Estimates for ideal, clean interfaces

Task: estimate the ML-predicted r2SCAN+rVV10 result for Fdd2 Y3Ge5(011) on Pnma CaZrO3(010) (remark: this method failed a lab check: work of separation).
Answer: work of separation 1.62 J/m²